Approximate values: calculated results with some random noise added.

Applied to Al-vacancy-assisted migration of Al-site Ca in Al₂O₃ (R3̄c, corundum, charge state -4) (remark: 2 of the search's elastic bands or relaxations gave no result, which could hide a lower path; The guest and the vacancy have formal charges of one sign, so they may repel, and be kept together only by the definition), approximate HSE06 gives the max. E_TS over solute jumps as about 2.52 eV.
For substitutional Fe on the Al, Ga or In site at the In₀.₅Al₀.₅As/In₀.₅Ga₀.₅As(001) heterointerface (1.44×10¹⁴ per cm²), the site-energy difference ΔE (In₀.₅Al₀.₅As interior − In₀.₅Ga₀.₅As interior) expected from approximate r2SCAN is 0.04 eV.
The valence band step from Si to Ge obtained with approximate r2SCAN for the Ge-on-Si(001) heterointerface is about 0.83 eV.
The approximate r2SCAN value of the activation energy for diffusion for W-vacancy-assisted migration of W-site Cu in W (Im3̄m, bcc) is about 5.36 eV.
The predicted E(impurity at interface) − E(impurity in bulk Si) for Bi in place of Ge or Si at the interface of Si0.5Ge0.5 on Si(111) (0.65×10¹⁴ per cm²) (remark: the alloy is an ordered stand-in), using approximate r2SCAN, is about 0.0 eV.
Note on Mn migration by the vacancy mechanism in Co (P63/mmc, hcp, on Co's site, paired with a vacancy of Co): activation energy for diffusion with approximate r2SCAN is 2.23 eV.
Density functional theory with approximate HSE06 puts the ε(+2/+4) − E_v for a pair made of a substitutional O impurity at the P site and a P vacancy in zinc-blende InP (remark: the host may rearrange around O_P–v_P(+2); at or just beyond a band edge in HSE06) at about -0.15 eV.
In this work, the conduction band step from the substrate to the film for a rhombohedral MoS₂(0001)/TlBr(110) stack at the approximate r2SCAN+rVV10 with HSE06 band edges level is about -0.08 eV.
The short answer is that the approximate r2SCAN segregation energy from bulk Si₀.₇₅Ge₀.₂₅ for N in place of Ge or Si at the interface of Si on Si0.75Ge0.25(001) (0.83×10¹⁴ per cm²) (remark: another sort of site lies lower; the alloy is an ordered stand-in; a nearly equal site gives another shift) is 0.0 eV.
For reference, the approximate r2SCAN ε(-2/-1) − E_v for a pair made of a substitutional Al impurity at the Sn site and a substitutional Al impurity at the Sn site in rutile SnO₂ (P4₂/mnm) is 0.6 eV.
Q: What is the approximate r2SCAN ΔG_seg (bulk → GB) for Rh with Sc in solid solution (450 K)? A: about -0.5 eV.
For As migration by the interstitial mechanism in CdTe (F-43m, zinc-blende, charge +1), the 3D migration energy barrier E_m at the approximate HSE06 level of theory is 0.27 eV.
The approximate HSE06 prediction for the association energy (> 0 is attractive) for neutral pair from neutral constituents of a pair made of a substitutional C impurity at the N site and a substitutional In impurity at the Ga site in alpha-GaN is about 0.21 eV.
